We used a machine-learned model to estimate what the named method would give for every value below; these are not calculations or measurements. Some random noise has been added.

The estimated r2SCAN result for the interfacial segregation energy of the Cu interstitial at the buried interface of Al-covered SiGe(001) (remark: an idealized interface) is -1.6 eV.
In estimated r2SCAN, the film-substrate work of separation (including relaxation, with the impurity remaining on the surface where it is more stable) associated with the Sn(100)/calcium hexaboride-structured YB₆(111) junction incorporating 4.3e14 Cl atoms per square centimetre (remark: not checked against measurements) is about 0.4 J/m^2.
The table lists the estimated r2SCAN relaxed work of separation (impurity left on the energetically preferred surface) for a layer of Ru(0001) on a substrate of Ti-terminated tetragonal perovskite-structured PbTiO₃(100) with 1.2e15 F atoms per square centimetre sandwiched between them (remark: not checked against measurements) as about 0.7 J/m^2.
If estimated HSE06 is used for the (Au_i + Pt_i) complex in monoclinic gallium oxide, the resulting E_bind (neutral pair from neutral constituents, energy released on pairing) is 2.7 eV.
Note that the estimated r2SCAN+rVV10 work of separation (relaxed separated slabs minus the joined interface, per unit area, with the impurity on its preferred side) for bixbyite-structured Y₂O₃(110) covered first with Mg impurities at 1.3e15 cm⁻² and then with TiN(001) (remark: this method failed a lab check: a work of adhesion's change between two substrates) is 1.3 J/m^2.
For the segregation energy per atom (most stable interface position minus a position inside the semiconductor) of the Bi_Si substitutional defect at an interface site in the Cu/Si(110) stack (remark: an idealized interface), estimated r2SCAN yields -1.28 eV.
The table lists the estimated HSE06 binding energy (positive if they attract) (between neutral defects) for the ($\mathrm{Br_{Si}}$–$\mathrm{Pt_{Ge}}$) defect complex in zinc blende Si$_{0.5}$Ge$_{0.5}$ (ordered alloy structure) as 1.6 eV.
Going by estimated HSE06, the binding energy (positive if they attract) (between neutral defects) for vanadium in an interstitial position paired with Cd at a substitutional site in cubic diamond (carbon) should be about 5.70 eV.
The estimated HSE06 functional places the binding energy (positive if they attract) (between neutral defects) for the niobium interstitial paired with aluminum substituting for germanium (Nb<sub>i</sub>–Al<sub>Ge</sub>) in zinc-blende SiGe (compositionally ordered alloy) at about 1.5 eV.
Property: binding energy (positive if they attract) (between neutral defects); system: the Zn_{i}–Y_{Sr} center in tetragonal O3SrTi; estimated HSE06 value: 0.6 eV.
Estimated r2SCAN predicts the impurity-modified work of separation for La(111) deposited over 1.43 ML of F on CrB-structured TaB(111) (remark: not checked against measurements) to be 1.90 J/m^2.
Our estimated HSE06 estimate of the association energy for neutral pair from neutral constituents (isolated defects minus complex) for P on the As site complexed with Se on the As site (P$_\text{As}$–Se$_\text{As}$) in AlAs is 0.33 eV.
For tugarinovite-structured MoO₂(1̄01) coated with Cu(111), with O at a coverage of 1/2 ML at the boundary (remark: this method has passed no lab check, and failed one on pairs that react), the estimated r2SCAN+rVV10 work of adhesion (energy per area to part the interface into relaxed surfaces, leaving the impurity where the energy is lower) is 2.37 J/m^2.
The estimated HSE06 data give the interstitial-to-cluster binding energy for the defect in diamond-cubic Ge (Fd-3m) made by adding the Ta_i defect to a vacancy decorated with four N on adjacent substitutional sites (remark: all defects neutral) as 3.73 eV.
Modelling the indium–gallium complex (InGe–GaGe) in α-Ge with estimated HSE06, one finds that the binding energy (positive if they attract) (between neutral defects) is 0.1 eV.
According to estimated r2SCAN, the segregation energy (energy change on moving the dopant from inside the semiconductor to its most stable interface site) for substitutional C on the Ge site at the plane of contact between WSi₂ and Ge(001) (remark: an idealized interface) equals -1.3 eV.
According to estimated HSE06, the binding energy Eb for neutral defects (positive = bound) for Sn at the Hf position adjacent to Te at the O position in ferroelectric orthorhombic hafnium oxide equals 1.5 eV.
The estimated HSE06 number for the capture energy (drop in energy on adding one neutral interstitial to the neutral cluster) of an extra Ta atom between lattice sites bound to a vacancy whose nearest neighbours include one Te in diamond-cubic germanium is about 2.85 eV.
